Within an ML model of a calculation of effective masses (r2SCAN on HSE06+D3's structure, without spin-orbit coupling), Sc2Se5 in C2/m is found to have a mean hole mass of 0.53 mₑ.
BaSr3Ta3Bi3O19 in P2_1/c was studied in ML-r2SCAN, where its hole mass equals 4.8 m_e.
Within ML-r2SCAN, TlInSi3O8 in P-1 is found to have a hole mass of 5.7 m_e.
Within ML-r2SCAN+rVV10, C6H5AgN2O2S in P212121 is found to have a hole mass of 6.4 m_e.
Bi2RuO5 in P21/c was studied in ML-r2SCAN, where its hole mass equals 3.4 m_e.
Within ML-r2SCAN+rVV10, BeZnGeSe2S2 in Cmc2_1 is found to have a hole mass of 0.65 m_e.
SrCaMgF6 in P-31c was studied in ML-r2SCAN, where its hole mass equals 16.5 m_e.
Within ML-r2SCAN+rVV10, NaBa3NbTe6 in C2/c is found to have a hole mass of 0.93 m_e.
AuTaO4 in P-1 was studied in ML-r2SCAN+rVV10, where its hole mass equals 2.38 m_e.
Y2VO4(PO4) in Cm was studied in ML-r2SCAN, where its hole mass equals 4.8 m_e.
Rb4CdGaN3F24 in P-42c was studied in ML-r2SCAN, where its hole mass equals 21.3 m_e.
Ti4Al3Fe3Te2O22 in Cm was studied in ML-r2SCAN+U, where its hole mass equals 15.5 m_e.
Within ML-r2SCAN+rVV10, Ba2Hf3Ni3Sn4Te2S11 in P2_1 is found to have a hole mass of 0.99 m_e.
Within ML-r2SCAN, cesium lead carbonate fluoride in C2/m is found to have a hole mass of 1.87 m_e.
Tl2ReBrCl5 in Fmm2 was studied in ML-r2SCAN+rVV10, where its hole mass equals 3.5 m_e.
Within ML-r2SCAN+U, CoS2O5 in Pnma is found to have a hole mass of 5.1 m_e.
Cs2NaCd3Ag3Cl12 in P4/nmm was studied in ML-r2SCAN+rVV10, where its hole mass equals 1.10 m_e.
Within ML-r2SCAN, TlTaSi3O9 in P-1 is found to have a hole mass of 5.4 m_e.
Within ML-r2SCAN, Cs2TlScF6 in Fm-3m is found to have a hole mass of 1.31 m_e.
PbZn4SiPtO10 in Pnma was studied in ML-r2SCAN, where its hole mass equals 3.3 m_e.
Mg2MnI6 in R-3 was studied in ML-r2SCAN+U+rVV10, where its hole mass equals 1.69 m_e.
Within ML-r2SCAN+rVV10, Fr3Na8Li4TlBr16 in Cmcm is found to have a hole mass of 2.89 m_e.
Within ML-r2SCAN+rVV10, F10H10Br2N6O2Mg in P2_1/m is found to have a hole mass of 8.7 m_e.
C14H8TiCoN7 in C2/m was studied in ML-r2SCAN+rVV10, where its hole mass equals 4.9 m_e.
Within ML-r2SCAN+rVV10, Li3VSe2S2 in Cmm2 is found to have a hole mass of 1.51 m_e.
Within ML-r2SCAN+rVV10, K3Na2In4I9 in I4/mmm is found to have a hole mass of 0.38 m_e.
Within ML-r2SCAN, YGa3S6 in R-3 is found to have a hole mass of 1.31 m_e.
Within ML-r2SCAN+rVV10, Cs2MgNp2S6 in C2/m is found to have a hole mass of 15.4 m_e.
C7H5NCdSe in P21/c was studied in ML-r2SCAN+rVV10, where its hole mass equals 3.3 m_e.
Y2CuO4 in I4/mmm was studied in ML-r2SCAN, where its hole mass equals 0.56 m_e.
Within ML-r2SCAN+rVV10, bromide of Millon's base in P6_3/mmc is found to have a hole mass of 1.02 m_e.
Cs3RbAg2H6 in P-3m1 was studied in ML-r2SCAN+rVV10, where its hole mass equals 1.14 m_e.